Rough figures, taken from calculations and perturbed at random

formula & space group & system & method & remark & result \\
\hline
ferroelectric orthorhombic hafnium(IV) oxide & - & Ti_Hf–Mg_Hf & approximate hybrid DFT (HSE06) & - & charge-state transition level (3-/2-) referenced to the VBM 4.24 eV \\
4H-SiC & P63mc & F on C's site next to Ti on Si's site & approximate hybrid DFT (HSE06) & - & binding energy of the complex (positive if bound) for F_C³⁺ + Ti_Si⁰ -> (F_C-Ti_Si)³⁺ 0.57 eV \\
gallium(III) antimonide & F-43m & lithium hopping between interstitial positions, zinc-blende, q=+1 & approximate DFT (r2SCAN) & - & Em (3D) 0.5 eV \\
m-zirconium(IV) oxide & - & O_i–H_i & approximate hybrid DFT (HSE06) & - & binding energy of the complex (positive if bound) for H_i¹⁺ + O_i⁰ -> (H_i-O_i)¹⁺ 0.44 eV \\
beta-trisilicon tetranitride & P63/m & Ge_Si–C_Si & approximate hybrid DFT (HSE06) & - & charge-state transition level (2-/1-) referenced to the VBM 4.04 eV \\
θ-aluminum(III) oxide & - & V_O–F_O & approximate hybrid DFT (HSE06) & - & charge-state transition level (0/1+) referenced to the VBM 5.58 eV \\
diamond cubic elemental silicon & Fd-3m & N_Si–N_Si & approximate hybrid DFT (HSE06) & - & binding energy of the complex (positive if bound) for N_Si⁰ + N_Si⁰ -> (N_Si-N_Si)⁰ 2.58 eV \\
ordered Hf0.5Zr0.5O2 & Pc & V_Zr–W_Hf, ordered mixed crystal & approximate hybrid DFT (HSE06) & some electrons of W_Hf–v_Zr(-7) may be the host's own; W_Hf–v_Zr(-7) may not be converged; some electrons of W_Hf(-3) may be the host's own; v_Zr can rearrange into a lower defect; a level of W_Hf–v_Zr may be missing & binding energy of the complex (positive if bound) for W_Hf³⁻ + V_Zr⁴⁻ -> (W_Hf-V_Zr)⁷⁻ -1.4 eV \\
low quartz (silicon(IV) oxide) & - & S_O–Hf_Si & approximate hybrid DFT (HSE06) & some electrons of Hf_Si–S_O(-2) may be the host's own; the host may rearrange around Hf_Si–S_O(-2) & binding energy of the complex (positive if bound) for Hf_Si¹⁻ + S_O⁰ + e⁻ -> (Hf_Si-S_O)²⁻ 1 eV \\
alpha-quartz germanium(IV) oxide & P3121 & P_Ge–P_Ge & approximate hybrid DFT (HSE06) & the host may rearrange around P_Ge–P_Ge(0) & charge-state transition level (0/2+) referenced to the VBM 3.99 eV \\
zinc-blende SiGe & F-43m & Si vacancy, an ordered alloy & approximate hybrid DFT (HSE06) & - & charge-state transition level (3-/2-) referenced to the VBM 0.64 eV \\
h-BN & P63/mmc & Be on B's site next to Be on B's site & approximate hybrid DFT (HSE06) & - & binding energy of the complex (positive if bound) for Fermi energy at the valence band edge 0.51 eV \\